According to ML-r2SCAN with hybrid band edges, the a-Sm0.7Zr0.3O1.41N0.16–4H-SiC interface (remark: a learned potential made the glass; this method failed a lab check; 4f levels left out) has a conduction-edge offset (Sm0.7Zr0.3O1.41N0.16 relative to 4H-SiC) of 0.0 eV.